Surrogate-model predictions

## I4/mmm NbGa3(101) on Pm-3m HoTl(100)
ML-r²SCAN+rVV10 results
W_sep: 3.06 J/m^2

## R-3 Mo3Te4(10-11) on P21/c TaON(100)
ML-r²SCAN+rVV10 results
remark: this method failed a lab check: work of separation
W_sep: 0.71 J/m^2

## Pm-3m CsBr(110) on P-4m2 InGaAs2(100) [zincblende (110)]
ML-r²SCAN+rVV10 results
W_sep: 0.37 J/m^2

## La2SiO5(−101)–CoAl(110) interface
ML-r²SCAN+rVV10 results
remark: this method failed a lab check: a work of adhesion's change between two substrates
W_sep: 1.26 J/m^2